ML-PBEsol predicts that a (107) slab of AcCuSn2 [I4/mmm, no. 139] has a work function Φ of 3.6 eV.

ML-r2SCAN and r2SCAN+rVV10 gives K2LaTl2I6Cl [P-1, no. 2] a clamped-ion dielectric permittivity ε(∞) of 3.7.

ML-r²SCAN predicts that Ca2Au2Pb [P4/mbm] has an unscreened plasma frequency of 5.2 eV.

ML-r2SCAN with hybrid band edges gives amorphous Ta1O1.52N0.65 on Ge (remark: a learned potential made the glass; this method failed a lab check) a ΔEc (Ta1O1.52N0.65 relative to Ge) of 1.1 eV.

ML-r2SCAN with HSE06's shift predicts that amorphous La75Ti17Nb8 oxide (remark: a learned potential made the glass; this method failed a lab check) has an estimated optical band gap (Tauc) of 4.6 eV.

ML-r²SCAN predicts that La2DyRhO6 [P2_1/c, no. 14] has an incompressibility of 168 GPa.

ML-r²SCAN gives GdNbO4 [I4_1/amd, no. 141] an isotropic average of the lattice thermal conductivity tensor at 300 K without isotopic disorder (phonon Boltzmann equation, r2SCAN meta-GGA) of 7 W/(m K).

ML-r²SCAN gives the amorphous ZrO2/largely disordered BaTi interface (remark: a learned potential made the glass) a work of separation W_sep without relaxation of 3.6 J/m2.

ML-r²SCAN gives MoBa3TeO6 [R-3c, no. 167] a shear modulus G of 39 GPa.

ML-HSE06 gives Zn3O4 [P21/c] an estimated band gap Eg of 2.7 eV.

ML-HSE06, on the structure from r2SCAN+rVV10 predicts that Te2MoWS2 [Aem2] has a HSE06 electronic dielectric constant of 13.

ML-r2SCAN with HSE06 band edges predicts that a Ni2Ga3/Ge(110) Schottky junction (remark: this method failed a lab check) has a φBn of 0.6 eV.

ML-HSE06+SOC gives the GaAs1−xPx (x = 0.375)/ZnSe heterojunction, coherently strained to (110)-oriented GaAs (remark: this method failed a lab check) a ΔEc (ZnSe relative to GaAs0.625P0.375) of -0.1 eV.

ML-r2SCAN+rVV10 predicts that a (102) slab of In2FCl2 [P4/mmm, no. 123] has an E_surf of 0.2 J/m2.

ML-LDA predicts that NbV4Mn5 [P4/mmm, no. 123] has an estimated band gap Eg of 0.0 eV.

ML-r2SCAN with hybrid band edges gives an amorphous Zn0.7Sc0.3O1.59N0.18 gate dielectric on 1L MoS2 (remark: a learned potential made the glass; this method failed a lab check) a ΔEc (Zn0.7Sc0.3O1.59N0.18 relative to MoS2) of 1.5 eV.

ML-HSE06+SOC predicts that the InP/In0.875Al0.125As0.375P0.625 heterojunction, coherently strained to (110)-oriented InP0.9375Sb0.0625 (remark: this method failed a lab check) has a ΔEv (InP relative to In0.875Al0.125As0.375P0.625) of -0.1 eV.

ML-r²SCAN predicts that Mg2ZrZnGe2Rh3 [Pmc2_1, no. 26] has an estimated band gap Eg of 0.0 eV.

ML-r2SCAN with HSE06 band edges gives Ba vacancy in BaPbHgO2I2 [Cm] (remark: further charges may be stable) an ε(+/0) − Ev of 0.5 eV.

ML-r²SCAN predicts that amorphous Te–Se (50 at.% Te and 50 at.% Se) (remark: a learned potential made the glass) has a static dielectric constant of 24.

ML-r2SCAN+rVV10 predicts that NbIn [P4/mmm, no. 123] has an incompressibility of 136 GPa.

ML-r²SCAN predicts that an ErSi/AlGaN2(10-10) Schottky junction has an energy per unit interface area of 0.9 J/m2.

ML-HSE06 gives AlFe3As2Se2 [P2_1, no. 4] an estimated band gap Eg of 1.1 eV.

ML-r²SCAN predicts that Li3Au3Sn2 [R3m] has an estimated band gap Eg of 0.0 eV.